Machine-learning estimates, not calculations

With estimated r2SCAN+rVV10, we obtain for monoclinic ZnV2O6(201) with an orthorhombic Cu3Sn(100) overlayer (remark: this method failed a lab check: work of separation) a work of separation of 0.77 J/m².

Calculations on tetragonal Y2BiO2(103) with a monoclinic TaSb2(001) overlayer with estimated r2SCAN+rVV10 yield a work of separation of 1.63 J/m².